A machine-learned model estimated all of the following values to approximate the stated functional; they are not calculations or measurements. Some random noise has been added.

The short answer is that the ML-predicted r2SCAN relaxed separation work (lower of the values for leaving the impurity on the film or on the substrate) for a film of Pd(001) on Pd-terminated delafossite-structured PdCoO2(0001) with 3.6e14 sulfur atoms per square centimetre at the interface (remark: not checked against measurements) is 2.53 J/m².
The ML-predicted r2SCAN functional places the interfacial work of separation for C40-structured NbSi2(11-21) covered first with 1.2e15 atoms/cm² of sulfur and then with Au(111) (remark: not checked against measurements) at about 0.0 J/m².
We report the ML-predicted r2SCAN interfacial work of separation for the Nb(110)-on-Al2O3(11-20) (corundum type) interface carrying chlorine at 0.20 monolayer coverage (remark: not checked against measurements) as about 0.3 J/m².
For the Ni–P complex (Ni_Ge–P_Ge) in zinc blende SiGe (modeled as an ordered alloy), we find the ML-predicted HSE06 association energy (positive means attraction) for neutral defects to be 1.5 eV.
Turning to one sulfur atom adsorbed on the sheet immediately neighbouring a single platinum adatom in 1L-WSe2 (remark: all defects neutral), the ML-predicted HSE06 pairwise binding energy amounts to 2.1 eV.
Our ML-predicted HSE06 estimate of the binding energy (positive if they attract) (between neutral defects) for the complex formed by an O vacancy and the Fe interstitial in cubic Y$_2$O$_3$ (#206) is 1.9 eV.
With exchange and correlation described by ML-predicted r2SCAN, the interfacial work of separation for Mn5Si3-structured Ti5Si3(10-10) covered first with aluminum at a coverage of 0.42 ML and then with V(110) (remark: not checked against measurements) is about 2.82 J/m².
We consider As on Si's site next to interstitial O in α-quartz SiO2 (P3221), for which the ML-predicted HSE06 binding energy (positive if they attract) (between neutral defects) is 4.4 eV.
